Surrogate-model predictions

P-3m1 SrMg2N2(10-11) on R3m InSe(0001) by ML-r2SCAN+rVV10 → work of separation per unit area 0.4 J/m^2
orthorhombic Al4CO4(110) with a hexagonal BN(0001) overlayer by ML-r2SCAN+rVV10 → work of separation per unit area 0.4 J/m^2
Cmcm SrSn(001) on P-6m2 MoP(10-10) by ML-r2SCAN+rVV10 → work of separation per unit area 1.6 J/m^2
RuAl(110) bonded to Y2SiO5(−111) by ML-r2SCAN+rVV10 (remark: this method failed a lab check: a work of adhesion's change between two substrates) → interface separation energy 1.2 J/m^2